Learned estimates of DFT results (not calculations):

Within ML-DFT (r2SCAN), TaFe₃C (P4/mmm) is found to have a F_vib including zero-point energy at 50 K of 51.2 meV per atom.

HfRuIrAl (F-43m) was studied in ML-DFT (r2SCAN), where its F_vib including zero-point energy at 50 K equals 36.1 meV per atom.

NZP-type CsHf₂(PO₄)₃ was studied in ML-DFT (r2SCAN), where its F_vib including zero-point energy at 50 K equals 86.9 meV per atom.

K₂Li₁₂Te₇ (P3̄) was studied in ML-DFT (r2SCAN), where its F_vib including zero-point energy at 50 K equals 35.6 meV per atom.

Within ML-DFT (r2SCAN), Ag₂InBTe₄ (I4̄) is found to have a F_vib including zero-point energy at 50 K of 26.1 meV per atom.

LaIrO₃ (Cmcm) was studied in ML-DFT (r2SCAN), where its F_vib including zero-point energy at 50 K equals 60.4 meV per atom.

Within ML-DFT (r2SCAN), Ag₂Ti₆O₁₃ (C2/m) is found to have a F_vib including zero-point energy at 50 K of 67.0 meV per atom.

Within ML-DFT (r2SCAN), Tl3GaB4O9 (P21/m) is found to have a F_vib including zero-point energy at 50 K of 92.8 meV per atom.

Within ML-r²SCAN+U, BaPr3Ni2O8 (Amm2) is found to have a F_vib including zero-point energy at 50 K of 52.3 meV per atom.

Hf₂PbB (P6₃/mmc) was studied in ML-DFT (r2SCAN), where its F_vib including zero-point energy at 50 K equals 39.2 meV per atom.

Ca₃Mg₂ZnO₆ (Imm2) was studied in ML-DFT (r2SCAN), where its F_vib including zero-point energy at 50 K equals 59.2 meV per atom.

Sc₃PbN (Pm3̄m) was studied in ML-DFT (r2SCAN), where its F_vib including zero-point energy at 50 K equals 41.8 meV per atom.

Within ML-DFT (r2SCAN), Hf₂Zn₂Co₃Ge₆Rh₃ (P4mm) is found to have a F_vib including zero-point energy at 50 K of 31.8 meV per atom.

PtGaH₆ (P1̄) was studied in ML-DFT (r2SCAN), where its F_vib including zero-point energy at 50 K equals 171.8 meV per atom.

TiVTe2S2 (P4/nmm) was studied in ML-r²SCAN+rVV10, where its F_vib including zero-point energy at 50 K equals 34.5 meV per atom.

SrSi₃ (Cmcm) was studied in ML-DFT (r2SCAN), where its F_vib including zero-point energy at 50 K equals 39.4 meV per atom.

CuB5S8 (P4/nbm) was studied in ML-DFT (r2SCAN), where its F_vib including zero-point energy at 50 K equals 76.0 meV per atom.

Within ML-DFT (r2SCAN), Sr4Ca4Hf3Zr3O20 (P3) is found to have a F_vib including zero-point energy at 50 K of 57.6 meV per atom.

PtO₂ (Pnma) was studied in ML-DFT (r2SCAN), where its F_vib including zero-point energy at 50 K equals 79.9 meV per atom.

Within ML-DFT (r2SCAN), YCo₄Ga (P6̄m2) is found to have a F_vib including zero-point energy at 50 K of 31.6 meV per atom.

Within ML-DFT (r2SCAN), tuite (Ca₃(PO₄)₂) is found to have a F_vib including zero-point energy at 50 K of 84.1 meV per atom.

Within ML-DFT (r2SCAN), GdAu₂In (Fm3̄m) is found to have a F_vib including zero-point energy at 50 K of 12.2 meV per atom.

Within ML-DFT (r2SCAN), NiPd3 (Pm-3m) is found to have a F_vib including zero-point energy at 50 K of 27.0 meV per atom.

Within ML-r²SCAN+rVV10, Ga₂Se₅ (Cc) is found to have a F_vib including zero-point energy at 50 K of 27.3 meV per atom.

Within ML-DFT (r2SCAN), RuS₂ (Pa3̄) is found to have a F_vib including zero-point energy at 50 K of 57.2 meV per atom.

Hf2Ta3NiSb5Os3Ru (I-42d) was studied in ML-r²SCAN+rVV10, where its F_vib including zero-point energy at 50 K equals 28.7 meV per atom.

NaAgThSe3 (Cmcm) was studied in ML-r²SCAN+rVV10, where its F_vib including zero-point energy at 50 K equals 20.4 meV per atom.

Within ML-DFT (r2SCAN), Ge₃Te₉Mo₃Rh₂ (Pna2₁) is found to have a F_vib including zero-point energy at 50 K of 27.8 meV per atom.

ZnP₂ (Pna2₁) was studied in ML-DFT (r2SCAN), where its F_vib including zero-point energy at 50 K equals 48.9 meV per atom.

Within ML-DFT (r2SCAN), CsB₂BrO₂ (I4̄c2) is found to have a F_vib including zero-point energy at 50 K of 86.5 meV per atom.

Ca₃In₂As₄ (Pnnm) was studied in ML-r²SCAN+rVV10, where its F_vib including zero-point energy at 50 K equals 26.4 meV per atom.

Within ML-r²SCAN+rVV10, Rb₄CaBi₄Pb₃Cl₂₄ (P3̄1c) is found to have a F_vib including zero-point energy at 50 K of 20.1 meV per atom.